Calculated results with some random noise added

Formula & Space group & System & Functional & Remark & Result \\
\hline
monoclinic HfO2 & - & 1NN complex of S occupying one O site with a single In atom replacing Hf & approximate HSE06 & In_Hf–S_O(+5) can rearrange into a lower defect; In_Hf–S_O(+5) may not be converged; the host may rearrange around S_O(+6); S_O(+6) may not be converged; a level of In_Hf–S_O may be missing & binding energy of the complex formed via In_Hf(-1) + S_O(+6) → In_Hf–S_O(+5) 1.77 eV \\
alpha-Al2O3 & - & 1NN complex of the Zr-on-Al substitution with a single Zn atom replacing Al & approximate HSE06 & - & binding energy (positive if they attract) (Zn_Al(0) + Zr_Al(+1) → Zn_Al–Zr_Al(+1)) 0.6 eV \\
alpha-quartz SiO2 & P3221 & substitutional Zr on the Si site immediately neighbouring substitutional F on the O site & approximate HSE06 & the host may rearrange around F_O(0) & binding energy (positive if they attract) (between neutral defects) 1.2 eV \\